Estimates for ideal, clean interfaces

estimated r²SCAN+rVV10 gives PbSe(111) (Fm-3m) grown on C(111) (Fd-3m) a work of separation of 1.27 J/m².
estimated r²SCAN+rVV10 gives HfSiS(001) (P4/nmm) grown on Co2FeGa(111) (Fm-3m) a work of separation of 1.93 J/m².
estimated r²SCAN+rVV10 predicts that Cu(111) (Fm-3m) grown on Cu2SiS3(010) (Cc) (remark: this method failed a lab check: work of separation) has a work of separation of 1.42 J/m².
estimated r²SCAN+rVV10 predicts that Ta2Si(211) (I4/mcm) grown on SrCO3(001) (Pnma) (remark: this method failed a lab check: work of separation) has a work of separation of 0.73 J/m².
estimated r²SCAN+rVV10 predicts that Cs(110) (Im-3m) grown on Sr2NI(11-20) (R-3m) (remark: this method failed a lab check: work of separation) has a work of separation of 0.32 J/m².
estimated r²SCAN+rVV10 gives F-43m CdS(110) on Pm-3m Ca3SnO(110) a work of separation of 1.28 J/m².
estimated r²SCAN+rVV10 predicts that SrSn(010) (Cmcm) grown on Ta3B2(111) (P4/mbm) has a work of separation of 1.68 J/m².
estimated r²SCAN+rVV10 gives Ge(110) (Fd-3m) grown on BiScO3(010) (Cc) a work of separation of 1.35 J/m².